| compound | symmetry | theory | remark | top zone-centre optical mode [cm⁻¹] |
|---|---|---|---|---|
| ZnGa2SiP4 | #121 | ML-r2SCAN+rVV10 | without LO-TO splitting | 481 |
| Mn7V5O16 | P21/c | ML-r2SCAN | without LO-TO splitting | 657 |
| NaAlSe2 | #33 | ML-r2SCAN | without LO-TO splitting | 391 |
| InVSe(PSe4) | #164 | ML-r2SCAN+U | without LO-TO splitting | 464 |